Estimates for ideal, clean interfaces

Formula; Method; Remark; Work of separation [J/m²]
ZrGe2 (010) [Cmcm] on top of MgAs4 (100) [P41212]; surrogate r2SCAN+rVV10; this method failed a lab check: work of separation; 1.6
Ba2Nb5O9 (001) [P4/mmm] on top of Ni3S2 (10-11) [R32]; surrogate r2SCAN+rVV10; -; 1.7
I4/mmm Y2BiO2(101) on C2/m Ni3Sn4(20-1); surrogate r2SCAN+rVV10; -; 1.6
P (010) [Cmce] on top of Si3N4 (10-10) [P31c]; surrogate r2SCAN+rVV10; -; 0.8
Cr2AlC (0001) [P63/mmc] on top of LaSeF (0001) [P63/mmc]; surrogate r2SCAN+rVV10; this method failed a lab check: work of separation; 1.2
LaB6 (111) [Pm-3m] on top of Re (0001) [P63/mmc]; surrogate r2SCAN+rVV10; -; 3.3
P-3m1 SnSe2(0001) on R-3m AgScO2(0001); surrogate r2SCAN+rVV10; -; 0.9
LiH (100) [Fm-3m] on top of CaSnO3 (10-14) [R-3]; surrogate r2SCAN+rVV10; -; 0.9
Cu (111) [Fm-3m] on top of NaBr (100) [Fm-3m]; surrogate r2SCAN+rVV10; this method failed a lab check: work of separation; 0.4
P63/mmc Ta2AlC(0001) on P-3m1 PtSe2(0001); surrogate r2SCAN+rVV10; -; 2.3
I4/mmm In(110) on Cmcm ScSi(111); surrogate r2SCAN+rVV10; -; 1.4
ScPdSb (110) [F-43m] on top of ZnO (0001)B [P63mc]; surrogate r2SCAN+rVV10; -; 2
Li(110) on ZrO2(101) (tetragonal zirconia structure); surrogate r2SCAN+rVV10; this method failed a lab check: a work of adhesion's change between two substrates; 1.3
CaPtO3 (110) [Cmcm] on top of ZrO2 (001) [P42/nmc]; surrogate r2SCAN+rVV10; -; 1.9
Pm-3m TbZn(100) on R-3m Bi2Te2S(0001); surrogate r2SCAN+rVV10; this method failed a lab check: work of separation; 2.2
Al(001) on RuB2(210) (ruthenium diboride structure); surrogate r2SCAN+rVV10; this method has passed no lab check, and failed one on pairs that react; 2.8
FeSe2 (010) [Pnnm] on top of ZnRh2O4 (110) [Fd-3m]; surrogate r2SCAN+rVV10; -; 2
I41md NbP(001) on R-3m YOF(0001); surrogate r2SCAN+rVV10; this method failed a lab check: work of separation; 1.1
P6/mmm YSi2(10-11) on R-3m RbDyO2(0001); surrogate r2SCAN+rVV10; this method failed a lab check: work of separation; 0.3
NdZn (100) [Pm-3m] on top of Ag4SiO4 (101) [P42/n]; surrogate r2SCAN+rVV10; this method failed a lab check: work of separation; 3.4
Li (110) [Im-3m] on top of ZnS (10-10) [P63mc] [4H polytype]; surrogate r2SCAN+rVV10; this method failed a lab check: work of separation; 1.3
Cr (111) [Im-3m] on top of Li (111) [Im-3m]; surrogate r2SCAN+rVV10; -; 2
BaAg5 (0001) [P6/mmm] on top of LaB6 (111) [Pm-3m]; surrogate r2SCAN+rVV10; -; 1.6
CuAl2 (211) [I4/mcm] on top of ScS (100) [Fm-3m]; surrogate r2SCAN+rVV10; -; 1.4
Ag (111)/Sc-terminated ScB2 (11−21) interface; surrogate r2SCAN+rVV10; this method has passed no lab check, and failed one on pairs that react; 1.7
HfC (100) [Fm-3m] on top of Ac (110) [Fm-3m]; surrogate r2SCAN+rVV10; -; 1.6
Cmmm Ta5B6(010) on P42/mmc PtS(110); surrogate r2SCAN+rVV10; this method failed a lab check: work of separation; 2.7
I41md TaP(101) on Fd-3m NdMg2(110); surrogate r2SCAN+rVV10; -; 2.8
P4/mmm TiAl(001) on P63/mmc ScTe(10-10); surrogate r2SCAN+rVV10; -; 1.5
Fm-3m Rh2P(111) on P-6m2 WC(10-11); surrogate r2SCAN+rVV10; -; 3.6
Sn (101) [I41/amd] on top of Au (100) [Fm-3m]; surrogate r2SCAN+rVV10; -; 1.9
Pb (100) [Fm-3m] on top of BeTe (100) [F-43m]; surrogate r2SCAN+rVV10; this method failed a lab check: work of separation; 0.6